Approximate values from a learned model for possibly hypothetical materials (not first-principles results):

| Compound | Space group | Method | Shear modulus [GPa] |
|---|---|---|---|
| Hf<sub>3</sub>GaO | No. 63 | ML-r2SCAN+rVV10 | 95 |
| Mn3Y2O8 | C2/m | ML-r2SCAN meta-GGA | 64 |
| K<sub>3</sub>CuTe<sub>2</sub> | No. 6 | ML-r2SCAN+rVV10 | 6.4 |
| Zr<sub>4</sub>Ti<sub>12</sub>V<sub>7</sub>Si<sub>6</sub>C<sub>3</sub> | No. 5 | ML-r2SCAN meta-GGA | 94 |
| GeSbSe3 | I41/acd | ML-r2SCAN+rVV10 | 13.0 |
| CrMnB3 | Cmcm | ML-DFT (PBEsol) | 211 |
| AlIn<sub>2</sub>Ga<sub>2</sub>P<sub>5</sub> | No. 146 | ML-r2SCAN meta-GGA | 44.5 |
| Cs<sub>2</sub>Hf<sub>12</sub>ZnAg<sub>3</sub>Au<sub>7</sub> | No. 6 | ML-r2SCAN meta-GGA | 22.0 |
| CuBrGa<sub>2</sub>Se<sub>4</sub> | No. 187 | ML-r2SCAN meta-GGA | 13.5 |
| La<sub>4</sub>Pb<sub>2</sub>Se | No. 122 | ML-r2SCAN+rVV10 | 26.4 |
| Pd<sub>6</sub>RuTe<sub>8</sub> | No. 148 | ML-r2SCAN+rVV10 | 21.8 |
| BaCaCuF<sub>6</sub> | No. 62 | ML-r2SCAN+U | 25.3 |